Task: estimate the ML-r2SCAN result for barium bismuth tantalum oxide (Ba2BiTaO6) (#225).
Answer: total infrared absorption intensity 16810 km/mol

Task: estimate the ML-r²SCAN+U and HSE06 result for barium magnesium vanadium fluoride (BaMgVF6) (#149).
Answer: total infrared absorption intensity 2098 km/mol

Task: estimate the ML-r2SCAN result for Ra2GeB2O7 (#113).
Answer: total infrared absorption intensity 9642 km/mol

Task: estimate the ML-r²SCAN+U and HSE06 result for Cu3FeRh4O9 (C2/m).
Answer: total infrared absorption intensity 7265 km/mol

Task: estimate the ML-r²SCAN+rVV10 and r²SCAN result for lithium strontium selenide (Li2SrSe2) (#164).
Answer: total infrared absorption intensity 1293 km/mol

Task: estimate the ML-r2SCAN result for V2Ba2S2O11 (#1).
Answer: total infrared absorption intensity 12398 km/mol

Task: estimate the ML-r²SCAN+rVV10 and r²SCAN result for SnP2O6 (#146).
Answer: total infrared absorption intensity 7890 km/mol

Q: What does ML-r2SCAN give for P2Pu2O9 (Cc)?
A: The total infrared absorption intensity is 13430 km/mol.

Q: What does ML-r2SCAN give for MgBaO2 (I-42d)?
A: The total infrared absorption intensity is 2373 km/mol.

Task: estimate the ML-r2SCAN result for BaZrP2O8 (#12).
Answer: total infrared absorption intensity 11735 km/mol

Q: What does ML-r2SCAN give for Lu2Sn2O7 (Fd-3m)?
A: The total infrared absorption intensity is 8184 km/mol.

Q: What does ML-r2SCAN give for BAl3O6 (#15)?
A: The total infrared absorption intensity is 8511 km/mol.